Estimates for ideal, clean interfaces

Pnma PtGe(001) on P63/mmc MnAs(10-10) was studied in ML-predicted r²SCAN+rVV10, where its work of separation equals 2.12 J/m².
Within ML-predicted r²SCAN+rVV10, the IrO₂(100) [P4₂/mnm]/RuAl₂(111) [Fddd] interface (remark: this method failed a lab check: work of separation) is found to have a work of separation of 3.58 J/m².
the BaNb₄O₆(001) [P4/mmm]/MoB(001) [I4₁/amd] interface was studied in ML-predicted r²SCAN+rVV10, where its work of separation equals 1.62 J/m².
Within ML-predicted r²SCAN+rVV10, the Ni₃C(011̄2) [R3̄c]/Fe₂O₃(0001) [R3̄c] interface (remark: this method failed a lab check: work of separation) is found to have a work of separation of 2.85 J/m².
Within ML-predicted r²SCAN+rVV10, the Ca(100) [Fm3̄m]/BeSe(100) [F4̄3m] interface (remark: this method failed a lab check: work of separation) is found to have a work of separation of 1.32 J/m².
Within ML-predicted r²SCAN+rVV10, the Sn(110) [I4₁/amd]/LaSb(100) [Fm3̄m] interface is found to have a work of separation of 0.99 J/m².
Within ML-predicted r²SCAN+rVV10, the Nb₃B₄(101) [Immm]/VN(100) [Fm3̄m] interface is found to have a work of separation of 2.67 J/m².
the YNi₂(100) [Fd3̄m]/VP(101̄0) [P6₃/mmc] interface was studied in ML-predicted r²SCAN+rVV10, where its work of separation equals 3.25 J/m².
the Ga(111) [Cmce]/Ni₂B(110) [I4/mcm] interface was studied in ML-predicted r²SCAN+rVV10, where its work of separation equals 3.76 J/m².
Within ML-predicted r²SCAN+rVV10, the CuBSe₂(101) [I4̄2d]/ZnSe(110) [F4̄3m] interface is found to have a work of separation of 0.65 J/m².
Within ML-predicted r²SCAN+rVV10, the MgTe(101̄0) [P6₃mc]/Sb₂AsS₂(201̄) [C2/m] interface is found to have a work of separation of 0.33 J/m².
the Ga(100) [Cmce]/ZnS(111)A [F4̄3m] interface was studied in ML-predicted r²SCAN+rVV10 (remark: this method failed a lab check: work of separation), where its work of separation equals 0.81 J/m².
Pnma IrGe(011) on P63/mmc Mg(0001) was studied in ML-predicted r²SCAN+rVV10, where its work of separation equals 2.24 J/m².
Within ML-predicted r²SCAN+rVV10, the SrHCl(001) [P4/nmm]/SrBi₂Ta₂O₉(100) [Cmc2₁] interface is found to have a work of separation of 0.53 J/m².
Within ML-predicted r²SCAN+rVV10, the TiH₂(101) [I4/mmm]/Bi₂GeO₅(100) [Cmc2₁] interface (remark: this method failed a lab check: work of separation) is found to have a work of separation of 2.14 J/m².
the ZrNi₃(101̄0) [P6₃/mmc]/Sr₂NBr(101̄4) [R3̄m] interface was studied in ML-predicted r²SCAN+rVV10 (remark: this method failed a lab check: work of separation), where its work of separation equals 1.69 J/m².
the Pt₃Ge(211) [I4/mcm]/PdSe₂(001) [Pbca] interface was studied in ML-predicted r²SCAN+rVV10 (remark: this method failed a lab check: work of separation), where its work of separation equals 1.27 J/m².
Within ML-predicted r²SCAN+rVV10, the SrZnO₂(001) [Pnma]/Rb₂Se(111) [Fm3̄m] interface is found to have a work of separation of 0.41 J/m².
Within ML-predicted r²SCAN+rVV10, the Zr(0001) [P6₃/mmc]/ScN(100) [Fm3̄m] interface (remark: this method failed a lab check: work of separation) is found to have a work of separation of 2.29 J/m².
Within ML-predicted r²SCAN+rVV10, the FePt(001) [P4/mmm]/V(100) [Im3̄m] interface is found to have a work of separation of 5.26 J/m².
Within ML-predicted r²SCAN+rVV10, the Cu₆Sn₅(100) [C2/c]/CsCl(110) [Pm3̄m] interface (remark: this method failed a lab check: work of separation) is found to have a work of separation of 0.45 J/m².
Within ML-predicted r²SCAN+rVV10, Pbam Bi2Al4O9(001) on I4/mmm KrF2(101) is found to have a work of separation of 0.24 J/m².
Within ML-predicted r²SCAN+rVV10, the In₄Se₃(100) [Pnnm]/PbI₂(0001) [P6₃mc] [4H polytype] interface is found to have a work of separation of 0.22 J/m².
C2/m TaAs2(10-1) on R-3c Ti2O3(11-20) was studied in ML-predicted r²SCAN+rVV10, where its work of separation equals 1.12 J/m².
the HfGe₂(021) [Cmcm]/TiO₂(101) [I4₁/amd] interface was studied in ML-predicted r²SCAN+rVV10 (remark: this method failed a lab check: work of separation), where its work of separation equals 0.58 J/m².
Within ML-predicted r²SCAN+rVV10, the TiGa₃(001) [I4/mmm]/AlF₃(112̄0) [R3̄c] interface (remark: this method failed a lab check: work of separation) is found to have a work of separation of 0.65 J/m².
Within ML-predicted r²SCAN+rVV10, Pm-3m YMg(111) on Pm-3m TmIn3(110) is found to have a work of separation of 2.34 J/m².
Within ML-predicted r²SCAN+rVV10, the Ge₄As₂Te₇(0001) [R3̄m]/ZrO₂(111) [Fm3̄m] interface is found to have a work of separation of 0.29 J/m².
the MnIr(110) [P4/mmm]/TaO₂(110) [P4₂/mnm] interface was studied in ML-predicted r²SCAN+rVV10, where its work of separation equals 2.17 J/m².
Within ML-predicted r²SCAN+rVV10, the MgCN₂(011̄2) [R3̄m]/CaO₂(001) [I4/mmm] interface is found to have a work of separation of 0.67 J/m².
Within ML-predicted r²SCAN+rVV10, P3121 Se(10-10) on I-42d CuBS2(101) is found to have a work of separation of 0.62 J/m².
Im-3m W(100) on Pm-3m HoMg(100) was studied in ML-predicted r²SCAN+rVV10, where its work of separation equals 3.53 J/m².